Machine-learning estimates, not calculations

α-Al2O3, nearest-neighbor pair of a Si atom occupying an O site and Ge replacing an Al atom / ML-estimated HSE06 (remark: shallow levels aren't counted) / +7/+5 thermodynamic level (from VBM): 0.85 eV
monoclinic HfO2 (space group P21/c), complex of tungsten at a hafnium site and a potassium atom at an interstitial site / ML-estimated HSE06 (remark: shallow levels aren't counted) / E(-2/-3) − E_VBM: 5.56 eV
3C-SiC, 1NN complex of the Si vacancy with Se occupying one Si site / estimated HSE06 (remark: shallow levels aren't counted) / transition level above valence band (+2/+1): 0.12 eV
β-Si3N4, Si substituting for N beside Ag replacing a Si atom / estimated HSE06 (remark: shallow levels aren't counted) / thermodynamic 0/-1 level above the valence band: 3.04 eV
wurtzite AlN, complex of manganese on the aluminum site and a Zn_Al substitution / ML-HSE06 (remark: shallow levels aren't counted) / transition level above valence band (0/-1): 1.85 eV
monoclinic ZrO2, nearest-neighbor pair of a Zr vacancy and a La atom occupying a Zr site / ML-predicted HSE06 (remark: shallow levels aren't counted) / (-3/-5) level measured from the valence band maximum: 2.4 eV
c-BN, O at a N site beside a K atom occupying a B site / ML-estimated HSE06 (remark: shallow levels aren't counted) / ε(0/-1) referenced to the valence band edge: 1.83 eV
wurtzite GaN, substitutional P on the N sublattice next to an extra, interstitial Cr atom / ML-estimated HSE06 (remark: shallow levels aren't counted) / ε(+3/+2) − E_V: 0.66 eV